Machine-learning estimates, not calculations

| formula | method | remark | ideal work of separation [J/m²] |
|---|---|---|---|
| orthorhombic Cu₂GeTe₃(010)/stannite Cu₂CdGeTe₄(110) | ML-predicted r2SCAN+rVV10 | this method failed a lab check: work of separation | 0.6 |
| cubic Ni₃Ge(111)/cubic PdCu₃(111) | ML-predicted r2SCAN+rVV10 | - | 3.9 |
| rock-salt LaBi(100)/rhombohedral BaSiF₆(112̄0) | ML-predicted r2SCAN+rVV10 | this method failed a lab check: work of separation | 0.4 |
| hexagonal V₂AlC(0001)/D03 LaMg₃(110) | ML-predicted r2SCAN+rVV10 | - | 3 |
| fcc Pt(111)/rhombohedral ZnPdF₆(0001) | ML-predicted r2SCAN+rVV10 | this method failed a lab check: work of separation | 1.6 |
| fluorite-type PtIn₂(110)/scheelite-type HfGeO₄(112) | ML-predicted r2SCAN+rVV10 | this method failed a lab check: work of separation | 1.4 |
| trigonal TiTe₂(0001)/bcc K(111) | ML-predicted r2SCAN+rVV10 | - | 0.9 |
| orthorhombic Rb₂PtS₂(001)/PbFCl-type BaHBr(001) | ML-predicted r2SCAN+rVV10 | - | 0.2 |
| trigonal Ni₂In₃(011̄1)/SnSe(010) (Cmcm) | ML-predicted r2SCAN+rVV10 | this method failed a lab check: work of separation | 0.9 |
| Pm-3m SrZrO3(110) on Fm-3m SrF2(110) | ML-predicted r2SCAN+rVV10 | - | 1 |
| orthorhombic Cu₃Ge(100)/kagome CoSn(0001) | ML-predicted r2SCAN+rVV10 | - | 3.5 |
| P63/mmc Ti2AlC(0001) on P6/mmm LaGa2(10-11) | ML-predicted r2SCAN+rVV10 | - | 3 |
| rhombohedral Ba₃As₂O₈(011̄2)/cubic GaN(110) | ML-predicted r2SCAN+rVV10 | - | 1.1 |
| TiO2-ended cubic perovskite-type SrTiO₃(001)/Pb(111) interface | ML-predicted r2SCAN+rVV10 | this method failed a lab check: a work of adhesion's change between two substrates | 0.6 |
| Pmc21 AlInN2(110) [wurtzite (10-10)] on P42/nmc ZrO2(101) | ML-predicted r2SCAN+rVV10 | - | 2 |
| hexagonal Pd₂Ge(101̄0)/InSe(0001) (P6̄m2) | ML-predicted r2SCAN+rVV10 | this method failed a lab check: work of separation | 0.8 |
| P63/mmc WS2(0001) on Fm-3m Li2Se(111) | ML-predicted r2SCAN+rVV10 | - | 0.3 |
| hexagonal Hf(0001)/cubic TiW(100) [bcc (100)] | ML-predicted r2SCAN+rVV10 | - | 4 |
| γ′-Cu₃Al(021)/orthorhombic Pd₇Se₄(110) | ML-predicted r2SCAN+rVV10 | - | 2.5 |
| Fm-3m BaO(100) on C2/m In2Ge2O7(110) | ML-predicted r2SCAN+rVV10 | - | 1.2 |
| cubic DyH₂(111)/bcc Li(111) | ML-predicted r2SCAN+rVV10 | - | 1 |
| 4H-CdBr₂(0001) [4H polytype]/cubic Rb₂PbCl₆(111) | ML-predicted r2SCAN+rVV10 | - | 0.2 |
| cubic MgAu(110)/α-V₃S(100) | ML-predicted r2SCAN+rVV10 | - | 2.3 |
| rock-salt TbAs(100)/half-Heusler LiAlGe(110) | ML-predicted r2SCAN+rVV10 | this method failed a lab check: work of separation | 1.1 |
| I4/mmm NbGa3(112) on Pnma IrSi(011) | ML-predicted r2SCAN+rVV10 | - | 3 |
| orthorhombic Ir₂Si(010)/orthorhombic Ca₂Ge(011) | ML-predicted r2SCAN+rVV10 | this method failed a lab check: work of separation | 2.4 |
| CuAl2-type Ta₂B(101)/Ir(111) interface | ML-predicted r2SCAN+rVV10 | this method has passed no lab check, and failed one on pairs that react | 5.4 |
| hexagonal YGa₂(101̄1)/orthorhombic CaZrO₃(001) | ML-predicted r2SCAN+rVV10 | this method failed a lab check: work of separation | 1.3 |
| orthorhombic Pd₃S(001)/rutile RuO₂(110) | ML-predicted r2SCAN+rVV10 | - | 1.5 |
| L12 HfIr₃(111)/cubic Na₂Se(110) | ML-predicted r2SCAN+rVV10 | this method failed a lab check: work of separation | 1.3 |
| I-42d CuPN2(101) on Fm-3m BaO(100) | ML-predicted r2SCAN+rVV10 | - | 1.6 |
| P4/mmm TaRu(101) on Pm-3m CoAl(110) | ML-predicted r2SCAN+rVV10 | - | 4.7 |